Provenance: each value below was estimated by a machine-learned model emulating the named method, and none was calculated or measured. Some random noise has been added.

The surrogate HSE06 pair binding energy for an extra Cl atom between lattice sites directly beside Mn substituting for Ge in quartz-type GeO2 (remark: all defects neutral) is 2.64 eV.
In the surrogate HSE06 description of a pair of adjacent defects in wurtzite BeO comprising Ga on the Be sublattice and the vanadium-on-Be substitution, the neutral complex binding energy is 1.0 eV.
The predicted defect-pair binding energy for cuprite Cu2O with substitutional Ti on the Cu site sitting right next to Cl on the O sublattice (remark: all defects neutral), using surrogate HSE06, is 0.5 eV.
Density functional theory with surrogate HSE06 puts the complex binding energy (sum of the two neutral formation energies minus that of the neutral pair) for Be at a site normally held by Te next to the Cu adatom in monolayer MoTe2 at 1.7 eV.
The surrogate HSE06 pair dissociation energy (energy needed to split the neutral pair into isolated neutral defects) for the nearest-neighbour configuration of Fe at an interstitial site and the Hf interstitial in BAs (F-43m) is 1.15 eV.
Note that the surrogate HSE06 pair binding strength (energy by which the neutral pair lies below its separate neutral constituents) for a complex of C substituting for As and substitutional Ni on the Ga site at nearest-neighbour separation in GaAs (F-43m) is -0.4 eV.
When the nearest-neighbour configuration of Cr at an interstitial site and Ru at a site normally held by Zn in zinc-blende ZnS is treated with surrogate HSE06, the defect-pair binding energy (all species neutral, positive for attraction) is 2.8 eV.
At the surrogate HSE06 level, the neutral-state binding energy for Se occupying one Sb site immediately neighbouring an interstitial vanadium atom in GaSb is about 0.2 eV.
Our surrogate HSE06 estimate of the pair dissociation energy (energy needed to split the neutral pair into isolated neutral defects) for a pair of adjacent defects in BAs (F-43m) comprising substitutional S on the As site and Bi at a site normally held by As is 0.0 eV.
With exchange and correlation described by surrogate HSE06, the defect-defect binding energy for the nearest-neighbour configuration of a single Bi atom replacing O and one Li atom in an interstitial position in orthorhombic Si2N2O (remark: all defects neutral) is 3.1 eV.
The surrogate HSE06 prediction for the neutral-pair binding energy of the Y-on-Cu substitution and substitutional In on the Cu site on neighbouring sites in cuprite Cu2O is 1.52 eV.
The surrogate HSE06 pair stabilization energy (energy saved by combining two neutral defects into a neutral complex) for a pair of adjacent defects in zinc-blende ZnS comprising Sb substituting for Zn and B at a site normally held by Zn is 1.11 eV.
Surrogate HSE06 puts the pair dissociation energy (energy needed to split the neutral pair into isolated neutral defects) for a single B interstitial and a vacancy left by a missing O atom in adjacent positions in the ZrO2 (P21/c) lattice at about 0.53 eV.
Surrogate HSE06 | Al occupying one In site immediately neighbouring the Ta_In substitutional defect in bixbyite In2O3 | pair stabilization energy (energy saved by combining two neutral defects into a neutral complex) | 0.6 eV
If surrogate HSE06 is used for α-quartz SiO2 with the H interstitial sitting right next to Br substituting for O, the resulting pair binding energy (neutral charge states, negative if unbound) is about -0.8 eV.
